Surrogate-model predictions (not simulated directly)

We ran ML-DFT (r2SCAN) on Cr2Si in Pnma and found that its elastic constant (C13) is 35 GPa. We ran ML-DFT (r2SCAN) on lithium metaphosphate (LiPO₃) in No. 148 and found that its elastic constant (C13) is 24 GPa. We ran ML-DFT (r2SCAN) on Zn3CoIr17 in Pmma and found that its elastic constant (C13) is 200 GPa. We ran ML-DFT (r2SCAN) on Mg₆HfAs in No. 123 and found that its elastic constant (C13) is 40 GPa. We ran ML-DFT (r2SCAN) on PtIr₈Al₈Mn₂Sr in No. 63 and found that its elastic constant (C13) is 105 GPa. We ran ML-DFT (r2SCAN) on In₄Co₃ in No. 12 and found that its elastic constant (C13) is 50 GPa. We ran ML-DFT (r2SCAN) on Pd₃Ir₃Cu₂Zr₄ in No. 155 and found that its elastic constant (C13) is 138 GPa. When SnGa₄Sb₂Se in No. 121 is calculated with ML-r²SCAN+rVV10, the elastic constant (C13) is 37 GPa. We ran ML-DFT (r2SCAN) on Ru₃Ir₄La₅C₃ in No. 162 and found that its elastic constant (C13) is 89 GPa. We ran ML-r²SCAN+U on ZrNiO₃ in No. 216 and found that its elastic constant (C13) is 135 GPa. When Pd₈Mn₂Ta in No. 12 is calculated with ML-DFT (r2SCAN), the elastic constant (C13) is 120 GPa. When Pb₂Sc₂Y₂O in No. 139 is calculated with ML-DFT (r2SCAN), the elastic constant (C13) is 43 GPa. We ran ML-DFT (r2SCAN) on Rh₂In₃Al₂ZrHf₃ in No. 160 and found that its elastic constant (C13) is 79 GPa. We ran ML-r²SCAN+rVV10 on W₂VSe₄S₂ in No. 187 and found that its elastic constant (C13) is 10 GPa. We ran ML-DFT (r2SCAN) on AgNiPd in No. 107 and found that its elastic constant (C13) is 136 GPa. We ran ML-DFT (r2SCAN) on Pd₄Rh₄W in No. 139 and found that its elastic constant (C13) is 195 GPa. We ran ML-r²SCAN+rVV10 on GePtSe4 in P2/m and found that its elastic constant (C13) is 15 GPa. We ran ML-DFT (r2SCAN) on SnCuPd₂ in No. 123 and found that its elastic constant (C13) is 140 GPa. We ran ML-DFT (r2SCAN) on Pd₃TiTe₄ in No. 71 and found that its elastic constant (C13) is 39 GPa. We ran ML-DFT (r2SCAN) on Ir₆Ga₆Ta₂ScMg in No. 2 and found that its elastic constant (C13) is 131 GPa. When Ni₄MoP in No. 11 is calculated with ML-DFT (r2SCAN), the elastic constant (C13) is 173 GPa. When C₂₂H₃₂Li₂N₁₆ in No. 2 is calculated with ML-r²SCAN+rVV10, the elastic constant (C13) is 10 GPa. We ran ML-DFT (r2SCAN) on Co₂La₃ in No. 12 and found that its elastic constant (C13) is 25 GPa. We ran ML-DFT (r2SCAN) on Ir₂MgTe in No. 139 and found that its elastic constant (C13) is 85 GPa.